# Surrogate-model predictions for materials that may not exist (not simulated directly)

ML-r²SCAN run on La₅Y₅Tl₂S₁₆ (R3m) finished: electron polaron binding = 93 meV
ML-r²SCAN run on Er₃PdSnS₇ (P6₃) finished: electron polaron binding = 51 meV
ML-r²SCAN run on KLiBeF₄ (P6₃) finished: electron polaron binding = 257 meV
ML-r²SCAN run on PrMnO₂ (R3̄m) finished: electron polaron binding = 84 meV
ML-r2SCAN+rVV10 and r2SCAN run on Ba₂Be₇Ge₃As₄N₆ (C2/c) finished: electron polaron binding = 44 meV
ML-r²SCAN run on Ba₂MgSeO₆ (Fm3̄m) finished: electron polaron binding = 112 meV
ML-r²SCAN run on In₂Ga₇As₇N₁₆ (P4₂/mmc) finished: electron polaron binding = 55 meV
ML-r²SCAN run on HfSSe (P2₁3) finished: electron polaron binding = 32 meV
ML-r2SCAN+rVV10 and r2SCAN run on Th₂CdZnAs₂N₂ (P4/nmm) finished: electron polaron binding = 28 meV
ML-r2SCAN+rVV10 and r2SCAN run on Ba₃GaAgGe₂Te₈ (C2/m) finished: electron polaron binding = 17 meV
ML-r2SCAN+rVV10 and r2SCAN run on Ra₃Al₃P₅ (C2) finished: electron polaron binding = 36 meV
ML-r²SCAN run on BaSr₃Te₄O₁₆ (P2/c) finished: electron polaron binding = 138 meV
ML-r²SCAN run on Ca₂BN₂Cl (P2₁/m) finished: electron polaron binding = 106 meV
ML-r²SCAN run on CaMgGe₂O₆ (C2/c) finished: electron polaron binding = 130 meV
ML-r²SCAN run on NaAl₄VZnO₁₀ (I4̄) finished: electron polaron binding = 357 meV
ML-r2SCAN+rVV10 and r2SCAN run on TaOIBrCl (C2/m) finished: electron polaron binding = 124 meV
ML-r2SCAN+rVV10 and r2SCAN run on MgBe₄Te₅ (I4̄m2) finished: electron polaron binding = 16 meV
ML-r²SCAN run on Mo₃As₂Te₅ (I4̄3m) finished: electron polaron binding = 0 meV
ML-r2SCAN+rVV10 and r2SCAN run on BaBrF (P4/nmm) finished: electron polaron binding = 98 meV
ML-r²SCAN run on Bi₂GeO₅ (C2/c) finished: electron polaron binding = 143 meV
ML-r2SCAN+rVV10 and r2SCAN run on In₂Se₂Te (I4₁md) finished: electron polaron binding = 12 meV
ML-r2SCAN+rVV10 and r2SCAN run on Ba2CaSe3 (P4122) finished: electron polaron binding = 51 meV
ML-r2SCAN+U run on Ca₄MgO₆ (P4/mmm) finished: electron polaron binding = 216 meV
ML-r2SCAN+rVV10 and r2SCAN run on MgTeSe (Pmn2₁) finished: electron polaron binding = 19 meV
ML-r2SCAN+U run on Ra₃MgCrO₅ (Immm) finished: electron polaron binding = 120 meV
ML-r²SCAN run on H₂Na₄Be₂O₅ (P4₂/mnm) finished: electron polaron binding = 186 meV
ML-r2SCAN+rVV10 and r2SCAN run on BaCa2SnSe4S2 (Immm) finished: electron polaron binding = 37 meV
ML-r²SCAN run on SnOS (I4/m) finished: electron polaron binding = 49 meV
ML-r2SCAN+rVV10 and r2SCAN run on BiSbSe₃ (R3m) finished: electron polaron binding = 9 meV
ML-r²SCAN run on Rb₂IrAgH₆ (P3̄m1) finished: electron polaron binding = 93 meV
ML-r²SCAN run on LaAsSe3 (Pna21) finished: electron polaron binding = 27 meV
ML-r²SCAN run on Cu3VOSe3 (Cm) finished: electron polaron binding = 23 meV